Q: What does ML-r2SCAN with HSE06 band edges give for a TiGa3 contact to AlGaN2 (000-1) (remark: this method failed a lab check)?
A: The electron barrier is 1.33 eV.

Task: estimate the ML-DFT-r2SCAN result for the (10-4) surface of Mg4Ag2Al5 (P2/m).
Answer: work function 4.02 eV

Q: What does ML-DFT-r2SCAN give for a neutral vacancy on the Ti sublattice in MnInTiS3 (Cmcm) (μ_Ti at the Ti-rich limit)?
A: The formation energy is 3.28 eV.

Q: What does ML-r2SCAN+rVV10 give for amorphous Bi60Ni40 oxynitride with 29% N (remark: a learned potential made the glass)?
A: The formation energy is -0.91 eV/atom.

Q: What does ML-DFT-HSE06 give for Y4GaN5(230) (Pmn21) (from the bulk band edges)?
A: The ionization potential is 3.77 eV.

Q: What does ML-r2SCAN+rVV10 give for SrCuSbS3(110) (Pmn21) (from the bulk band edges)?
A: The ionization potential is 4.83 eV.

Q: What does ML-r2SCAN+rVV10 and PBEsol give for KEr2CuSe4 (Cmcm)?
A: The static dielectric constant is 15.1.

Q: What does ML-DFT-r2SCAN give for La6Ga9Si12Ni7B2(01-11) (P-3m1)?
A: The work function is 3.88 eV.

Task: estimate the ML-DFT-r2SCAN result for X1 phase YSO(10-1).
Answer: surface energy 0.96 J/m2

Q: What does an ML model of a dielectric-dependent hybrid + SOC give for β-Al1.25In0.25Ga0.5O3/β-AlIn0.25Ga0.75O3 on β-Al1.5Ga0.5O3(001) (remark: this method failed a lab check)?
A: The hole barrier from the first layer into the second is -0.08 eV.

Q: What does ML-r2SCAN+rVV10 with HSE06 band edges give for a 413 MAX phase AlTi4N3 (0001) contact to tetragonal Si3Ge (112) [diamond structure (110)] (remark: this method failed a lab check)?
A: The electron barrier is 0.28 eV.

Q: What does ML-DFT-HSE06 give for Sr2Cu(OH)6 (strontium hexahydroxocuprate(II)) (P21/c)?
A: The electronic permittivity is 2.93.

Q: What does ML-DFT-r2SCAN give for a-Mg0.87P0.13O1.195 (remark: a learned potential made the glass)?
A: The static dielectric constant is 9.2.

Q: What does ML-r2SCAN+rVV10 give for orthorhombic SnS (100) with a polar orthorhombic ZrO2 (100) overlayer (remark: this method failed a lab check)?
A: The work of separation is 0.42 J/m².

Q: What does ML-DFT-r2SCAN give for Sm2HoSiS2O5 (P21)?
A: The shear modulus is 52 GPa.

Task: estimate the ML-DFT-PBEsol result for Th3PaTi3GeB4 (P321).
Answer: predicted band gap 0.00 eV